## Co3FeGe2(0001) slab (space group No. 164)
ML-r²SCAN results
workfunction: 4.5 eV

## C15H22O2 (space group No. 5), Ir_H defect
an ML model of the study of a defect (r2SCAN, against HSE06's band edges) results
remark: further charges may be stable
defect formation energy at mid-gap under the most favorable growth conditions: 4.0 eV

## amorphous Sb50Se37Te13
ML-r2SCAN with HSE06's shift results
remark: a learned potential made the glass; this method failed a lab check
estimated band gap energy by the Tauc method: 0.7 eV

## TiHfAg4Se6 (space group No. 143)
ML-r2SCAN+rVV10 results
remark: without LO-TO splitting
highest optical phonon frequency at Γ: 262 cm^-1

## sodium hexafluorobismuthate(10-14) slab (space group No. 148), from the bulk band edges
ML-r²SCAN results
E_vac − E_VBM: 10.9 eV

## Hf8O4N(0001) slab (space group No. 166)
ML-r²SCAN results
workfunction: 4.3 eV

## AlCuSeS (space group No. 24), F_S defect
ML-HSE06 results
remark: further charges may be stable
(0/−) thermodynamic transition level above the valence band edge: 1.9 eV

## LaCu on amorphous Al2O3
ML-r²SCAN results
remark: a learned potential made the glass; this method failed a lab check
effective work function of the metal on the dielectric: 3.4 eV

## SrSn0.25Ti0.75O3/CaZr0.25Sn0.75O3 heterostructure, strained to Ca0.5Pb0.5SnO3 (001)
an ML model of a dielectric-dependent hybrid + spin-orbit coupling results
remark: this method failed a lab check
valence band offset (SrSn0.25Ti0.75O3 relative to CaZr0.25Sn0.75O3): 0.7 eV

## nickel orthovanadate (space group No. 14), temperature: 300
ML-r²SCAN results
isotope-pure κ_ph at T = 300 K, averaged over directions (BTE, r2SCAN): 10 W/m·K

## Al3Si4Sb3(001) slab (space group No. 6)
ML-r2SCAN+rVV10 results
specific surface energy: 0.8 J/m^2

## Zr3FeCo3Ge3Ru2 (space group No. 216)
ML-r²SCAN results
ΔE_f: -0.5 eV atom⁻¹